# Machine-learning estimates for possibly hypothetical materials

C15H15BrN4O4 (#2)
functional: ML-r2SCAN+rVV10
mean electron effective mass: 9.1 electron masses

Cs5OBrCl2 (#71)
functional: ML-r2SCAN+rVV10
mean electron effective mass: 0.45 electron masses

Fr2SiTe3O12 (R-3m)
functional: ML-r2SCAN
mean electron effective mass: 0.33 electron masses

Li2RuNbO6 (#7)
functional: ML-r2SCAN
mean electron effective mass: 1.58 electron masses

Cs3Pt2O4 (#63)
functional: ML-r2SCAN
mean electron effective mass: 18.2 electron masses

Tl5V3O12 (#230)
functional: ML-r2SCAN+U
mean electron effective mass: 1.90 electron masses

Li2Cr2O7 (P-1)
functional: ML-r2SCAN
mean electron effective mass: 14.7 electron masses

Rb3PaSn2S6 (C2/m)
functional: ML-r2SCAN+rVV10
mean electron effective mass: 20.7 electron masses

NaRaGaF6 (#149)
functional: ML-r2SCAN
mean electron effective mass: 0.54 electron masses

SrS3O9 (#4)
functional: ML-r2SCAN
mean electron effective mass: 16.1 electron masses

YAl5O9 (#14)
functional: ML-r2SCAN
mean electron effective mass: 0.47 electron masses

MnPt(PaH3)4(Ru2O4)2·4H2O (#23)
functional: ML-r2SCAN+U+rVV10
mean electron effective mass: 14.9 electron masses

MgHg2Be2Se5 (#119)
functional: ML-r2SCAN+rVV10
mean electron effective mass: 0.152 electron masses

Ti2MnCd3Te3O18 (#2)
functional: ML-r2SCAN
mean electron effective mass: 1.36 electron masses

C8H6N2S4 (#20)
functional: ML-r2SCAN+rVV10
mean electron effective mass: 3.4 electron masses

RbCs2ScV2O8 (P-3m1)
functional: ML-r2SCAN+rVV10
mean electron effective mass: 1.61 electron masses

Cd2AuAlSe4 (#166)
functional: ML-HSE06 with spin-orbit coupling where it matters, over all directions
mean electron effective mass: 0.172 electron masses

Rb2ZnSe2 (#72)
functional: ML-r2SCAN+rVV10
mean electron effective mass: 0.261 electron masses

PaMo2O8 (#8)
functional: ML-r2SCAN
mean electron effective mass: 2.9 electron masses

Rb2SiTe4As3Rh3 (#2)
functional: ML-r2SCAN+rVV10
mean electron effective mass: 0.77 electron masses

BaMg3ZrGa6O15 (P31c)
functional: ML-r2SCAN
mean electron effective mass: 0.37 electron masses

Sr2Cu4C2O7 (#1)
functional: ML-r2SCAN
mean electron effective mass: 0.96 electron masses

Li3Sc3TiSe8 (#166)
functional: ML-r2SCAN
mean electron effective mass: 1.32 electron masses

rubidium sulphide (#225)
functional: ML-r2SCAN+rVV10
mean electron effective mass: 0.36 electron masses

Dy2ZrO5 (#62)
functional: ML-r2SCAN
mean electron effective mass: 0.93 electron masses

BaCdSi2P3 (P21/m)
functional: ML-r2SCAN
mean electron effective mass: 0.45 electron masses

HTlMnCl4 (#11)
functional: ML-r2SCAN+U+rVV10
mean electron effective mass: 1.33 electron masses

LiBe2AlTe4 (#82)
functional: ML-r2SCAN+rVV10
mean electron effective mass: 0.40 electron masses

YCuSnSe3 (#11)
functional: ML-r2SCAN+rVV10
mean electron effective mass: 0.56 electron masses

K6CdCl8 (#225)
functional: ML-r2SCAN+U+rVV10
mean electron effective mass: 0.57 electron masses

Rb2Pd4Th6S17 (P4/mnc)
functional: ML-r2SCAN
mean electron effective mass: 0.90 electron masses

Na2Zn4I5Br5 (#156)
functional: ML-r2SCAN
mean electron effective mass: 0.34 electron masses